At the ML-r2SCAN level, Cr6B (R-3m) shows a heat of formation of 0.1 eV per atom. At the ML-r2SCAN+rVV10 level, amorphous La45Si37C18 oxide (remark: a learned potential made the glass) shows an energy of formation of -3.3 eV per atom. At the ML-r2SCAN+rVV10 level, Cs$_3$KS$_8$W$_2$ (P$\bar{3}$m1, No. 164) shows an electron effective mass of 1.7 mₑ. At the ML-r2SCAN level, N$_3$S$_2$Ta$_4$ (R3m, No. 160) shows a bulk elastic modulus of 106 GPa. According to ML-r2SCAN, a (0001)-oriented surface of AsBe$_6$P$_3$ (P$\bar{3}$m1, No. 164) has a γ$_{surf}$ of 0.4 J/m2. At the ML-r2SCAN+rVV10 level, CuHfTaTe$_5$ (Cmc2$_1$, No. 36) shows a G of 20 GPa. According to ML-HSE06, Cr$_2$O$_8$Sn (R$\bar{3}$, No. 148) has an electron effective mass of 2.7 mₑ. At the ML-r2SCAN level, Rh and V on each other's sites in VRh3 (Fm-3m) (charge: 0) shows a formation energy of a close antisite pair of 1.3 eV. According to ML-r2SCAN+U, the neutral V$_{O}$ defect in Ba$_2$FFeO$_3$ (P4/nmm, No. 129) (O-rich) has a formation energy of 4.5 eV. At the ML-r2SCAN level, CrMn$_2$V (P4/mmm, No. 123) shows a bulk elastic modulus of 86 GPa. According to ML-r2SCAN with HSE06 band edges, the Te$_{O}$ defect in BaO$_3$Sn$_2$ (Pnn2, No. 34) (under the most favorable growth conditions for the defect) (remark: further charges may be stable) has a formation energy (E$_F$ = E$_g$/2) of 1.6 eV. At the ML-r2SCAN level, IrO$_9$V$_3$ (P6$_1$, No. 169) shows an optical permittivity ε$_{opt}$ of 6.5. According to ML-HSE06, AsCrO$_6$Tl (P1, No. 1) has a predicted E$_g$ of 1.9 eV. According to ML-r2SCAN, diamond(100) with a Nb$_3$Au overlayer has an areal energy density of the interface of 3.5 J/m2. At the ML-r2SCAN level, B$_6$NdTi$_4$V$_2$ (Pm, No. 6) shows a heat of formation of -0.7 eV per atom. At the ML-r2SCAN+rVV10 level, glassy 66.7SnO$_2$-18.3ZrO$_2$-7.5In$_2$O$_3$-7.5ZnO (mol%) (remark: a learned potential made the glass) shows a density of 6.4 g/cm³. According to ML-HSE06 + spin-orbit coupling, Zn$_x$Cd$_{1-x}$Se (x = 0.5)/Al$_x$Ga$_{1-x}$Sb (x = 0.375) on a (001) In$_{0.25}$Ga$_{0.75}$As substrate (remark: this method failed a lab check) has a valence band offset E$_v$(Zn$_{0.5}$Cd$_{0.5}$Se) − E$_v$(Al$_{0.375}$Ga$_{0.625}$Sb) of -1.7 eV. At the ML model of the study of a defect (r2SCAN+rVV10, against HSE06's band edges) level, the Ni$_{Pt}$ defect in Br$_6$PbPt (C2/c, No. 15) (remark: further charges may be stable) shows an energy of formation of the defect with the Fermi energy at the gap centre, in the growth limit that favours it of 1.1 eV. According to ML-HSE06 + spin-orbit coupling, GaAs$_{1-x}$P$_x$ (x = 0.3125)/In$_x$Al$_{1-x}$P (x = 0.5) on a (110) GaP substrate (remark: this method failed a lab check) has a valence band offset E$_v$(GaAs$_{0.6875}$P$_{0.3125}$) − E$_v$(In$_{0.5}$Al$_{0.5}$P) of 0.6 eV. At the ML-r2SCAN+rVV10 with HSE06 band edges level, the Co(0001) [P6$_3$/mmc]/BaMg$_2$Bi$_2$(0001) [P$\bar{3}$m1] contact (remark: this method failed a lab check) shows a φ$_{Bn}$ of 0.2 eV. At the ML-r2SCAN+U, with HSE06's ε∞ level, Mn$_{11}$Ni$_{11}$O$_{24}$ (C2, No. 5) shows a total (electronic + ionic) dielectric constant of 13. At the ML-r2SCAN level, a (211)-oriented surface of As$_6$Co$_4$Cr$_3$Sc (Pbam, No. 55) shows a WF of 4.5 eV. According to ML-r2SCAN+rVV10, a (0001)-oriented surface of P$_4$Sn$_3$Zn$_3$ (R3m, No. 160) has a WF of 4.4 eV. At the ML-r2SCAN+rVV10 level, glassy 64.2SiO$_2$-30.5ZrO$_2$-5.3Al$_2$O$_3$ (mol%) (remark: a learned potential made the glass) shows a density of 3.1 g/cm³.